{"compound": "BCs₃Se₃", "space_group": "No. 167", "method": "ML-DFT-r2SCAN", "r2SCAN electronic dielectric constant": 3.46}
{"compound": "ordered Cs₀.₅Rb₀.₅Li₆TlHf₂O₈", "space_group": "No. 87", "method": "ML-DFT-r2SCAN", "r2SCAN electronic dielectric constant": 3.79}
{"compound": "Cs2KAlN3F15", "space_group": "Fm-3m", "method": "ML-DFT-r2SCAN", "ion-clamped dielectric constant": 1.97}
{"compound": "Ga₂MgS₂Se₂", "space_group": "No. 66", "method": "ML-DFT-HSE06", "ion-clamped dielectric constant": 5.47}
{"compound": "CuMg₅O₆", "space_group": "No. 12", "method": "ML-DFT-HSE06", "ion-clamped dielectric constant": 3.32}
{"compound": "BeCdGa₂Ge₄P₆", "space_group": "No. 121", "method": "ML-DFT-r2SCAN", "r2SCAN electronic dielectric constant": 11.9}
{"compound": "F₆InNiV", "space_group": "No. 5", "method": "ML-DFT-HSE06", "ion-clamped dielectric constant": 2.54}
{"compound": "Na₃S₃SeTa", "space_group": "No. 160", "method": "ML-DFT-r2SCAN", "r2SCAN electronic dielectric constant": 3.44}
{"compound": "Cu₂O₁₃SnZr₄", "space_group": "No. 2", "method": "ML-DFT-r2SCAN", "ion-clamped dielectric constant": 7.07}
{"compound": "Mo₃Na₂O₂₄Si₃Ti₄", "space_group": "No. 1", "method": "ML-DFT-r2SCAN", "ion-clamped dielectric constant": 4.02}
{"compound": "LaO₈ScV₂", "space_group": "No. 119", "method": "ML-DFT-HSE06", "ion-clamped dielectric constant": 4.07}
{"compound": "Tl4SSe2", "space_group": "P-421c", "method": "ML-DFT-r2SCAN", "r2SCAN electronic dielectric constant": 12.0}
{"compound": "InPSZn", "space_group": "No. 160", "method": "ML-DFT-r2SCAN", "r2SCAN electronic dielectric constant": 7.37}
{"compound": "NaW2O2(PO4)(P2O7)", "space_group": "P2/c", "method": "ML-r2SCAN+U and HSE06", "ion-clamped dielectric constant": 3.07}
{"compound": "NiSi2O5", "space_group": "P2/c", "method": "ML-r2SCAN+U and HSE06", "ion-clamped dielectric constant": 2.67}
{"compound": "BaGaO₄Y", "space_group": "No. 1", "method": "ML-DFT-r2SCAN", "r2SCAN electronic dielectric constant": 3.73}
{"compound": "AcAuB₃C₂O₉", "space_group": "No. 2", "method": "ML-DFT-HSE06", "ion-clamped dielectric constant": 2.94}
{"compound": "LiBS₂ (lithium metathioborate)", "space_group": "No. 33", "method": "ML-DFT-HSE06", "ion-clamped dielectric constant": 4.77}
{"compound": "MgWO₄ (magnesium tungstate)", "space_group": "No. 36", "method": "ML-DFT-HSE06", "ion-clamped dielectric constant": 4.36}
{"compound": "Al₇Be₇In₇Mg₃Te₃₂Zn", "space_group": "No. 82", "method": "ML-DFT-HSE06", "ion-clamped dielectric constant": 7.38}
{"compound": "Ba2GaO3", "space_group": "P-1", "method": "ML-DFT-r2SCAN", "ion-clamped dielectric constant": 4.21}
{"compound": "Al₂F₁₂Ni", "space_group": "No. 2", "method": "ML-DFT-HSE06", "ion-clamped dielectric constant": 2.58}
{"compound": "Rb2CO3", "space_group": "P21/c", "method": "ML-DFT-r2SCAN", "r2SCAN electronic dielectric constant": 2.33}
{"compound": "SrAl2ThO6", "space_group": "I-42m", "method": "ML-DFT-r2SCAN", "ion-clamped dielectric constant": 4.06}
{"compound": "B₂BiSe₄", "space_group": "No. 126", "method": "ML-r2SCAN and r2SCAN+rVV10", "ion-clamped dielectric constant": 8.7}
{"compound": "Ca2Sn2As3P", "space_group": "C2", "method": "ML-DFT-HSE06", "ion-clamped dielectric constant": 8.8}
{"compound": "CeNbO₄", "space_group": "No. 109", "method": "ML-DFT-HSE06", "ion-clamped dielectric constant": 4.80}
{"compound": "Cd₂H₂O₃Se₄Tb₂", "space_group": "No. 12", "method": "ML-DFT-r2SCAN", "ion-clamped dielectric constant": 5.95}
{"compound": "CaCl₂H", "space_group": "No. 12", "method": "ML-r2SCAN and r2SCAN+rVV10", "ion-clamped dielectric constant": 2.54}
{"compound": "C6H12Cl2SrSe2", "space_group": "Cmc21", "method": "ML-DFT-HSE06", "ion-clamped dielectric constant": 2.89}
{"compound": "STeZr", "space_group": "No. 156", "method": "ML-DFT-r2SCAN", "r2SCAN electronic dielectric constant": 12.4}
{"compound": "ordered Ba₃.₅Ca₀.₅SnO₆", "space_group": "No. 155", "method": "ML-DFT-r2SCAN", "ion-clamped dielectric constant": 3.91}